GeTeO₃ (P2₁/m), Hᵢ defect
functional: ML-HSE06 hybrid DFT
remark: further charges may be stable
charge-state transition level (1+/0) referenced to the VBM: 2.39 eV

GaS (P63/mmc), Cl on S's site
functional: ML-r2SCAN+rVV10 with HSE06 band edges
remark: further charges may be stable
charge-state transition level (1+/0) referenced to the VBM: 1.64 eV

Ba₄Ti₃O₁₀ (Fmm2), Fe(Ti) defect
functional: ML-r2SCAN with HSE06 band edges
remark: further charges may be stable
charge-state transition level (1+/0) referenced to the VBM: 1.21 eV

Zn₂AlO₂N (Cmc2₁), Ti(Al) defect
functional: ML-HSE06 hybrid DFT
remark: further charges may be stable
charge-state transition level (1+/0) referenced to the VBM: 3.18 eV

AgP₁₀ (P1̄), O(P) defect
functional: ML-HSE06 hybrid DFT
remark: further charges may be stable
charge-state transition level (1+/0) referenced to the VBM: 0.85 eV

Sc₆TeO₁₂ (Fddd), Oᵢ defect
functional: ML-r2SCAN with HSE06 band edges
remark: further charges may be stable
charge-state transition level (1+/0) referenced to the VBM: 1.14 eV

nickel(IV) oxide (P3̄m1), Hᵢ defect
functional: ML-r2SCAN+rVV10 with HSE06 band edges
remark: further charges may be stable
charge-state transition level (1+/0) referenced to the VBM: 1.72 eV

magnesium germanium nitride (I4̄2d), Nᵢ defect
functional: ML-r2SCAN with HSE06 band edges
remark: further charges may be stable
charge-state transition level (1+/0) referenced to the VBM: 1.82 eV

La₃Au₃Bi₄ (I4̄3d), Rh(La) defect
functional: ML-r2SCAN+rVV10 with HSE06 band edges
remark: further charges may be stable
charge-state transition level (1+/0) referenced to the VBM: 0.05 eV

Li₂Ag₄Sn₃Te₄Se₂S₃ (P1), S(Ag) defect
functional: ML-DD-RSH-CAM
remark: further charges may be stable
charge-state transition level (1+/0) referenced to the VBM: 0.58 eV

strontium dioxide (C2/c), Cl(O) defect
functional: ML-HSE06 hybrid DFT
remark: further charges may be stable
charge-state transition level (1+/0) referenced to the VBM: 1.51 eV

Nb₂Pd₃Se₈ (Pbam), Br(Se) defect
functional: ML-r2SCAN with HSE06 band edges
remark: further charges may be stable
charge-state transition level (1+/0) referenced to the VBM: 0.82 eV

BaZr₂F₁₀ (C2/c), Fᵢ defect
functional: ML-DD-RSH-CAM
remark: further charges may be stable
charge-state transition level (1+/0) referenced to the VBM: 3.25 eV

Cu₂HgSiSe₄ (Pmn2₁), Si(Cu) defect
functional: ML-r2SCAN with HSE06 band edges
remark: further charges may be stable
charge-state transition level (1+/0) referenced to the VBM: 1.02 eV

Y₂TiO₅ (Pnma), Ta(Ti) defect
functional: ML-r2SCAN with HSE06 band edges
remark: further charges may be stable
charge-state transition level (1+/0) referenced to the VBM: 4.43 eV

neodymium oxide fluoride (P4/nmm), O(F) defect
functional: ML-HSE06 hybrid DFT
remark: further charges may be stable; 4f levels left out
charge-state transition level (1+/0) referenced to the VBM: 0.35 eV